We used a machine-learned model to estimate what the named method would give for every value below; these are not calculations or measurements. Some random noise has been added.

For reference, the ML-estimated HSE06 neutral-pair binding energy for a vacancy left by a missing Si atom paired with a single F atom replacing Ge at nearest-neighbour distance in SiGe, ordered as zinc blende (the real alloy is random) is 1.9 eV.
For one Pt atom in place of a host Si atom in the first coordination shell of Sr on the Si sublattice in SiGe (remark: all defects neutral), the binding energy at the ML-estimated HSE06 level of theory is 0.9 eV.
The ML-estimated HSE06 defect-defect binding energy for the first-neighbour pair formed by substitutional N on the Ge site and the Fe_i defect in SiGe (F-43m) (remark: all defects neutral) is about 1.94 eV.
For the 1NN complex of one La atom in place of a host Si atom with an extra Zn atom between lattice sites in silicon (remark: all defects neutral), the pairwise binding energy expected from ML-estimated HSE06 is 3.0 eV.
The short answer is that the ML-estimated HSE06 neutral-pair binding energy for O at a site normally held by Si and a single Hf atom replacing Ge side by side in SiGe (F-43m) is 3.3 eV.
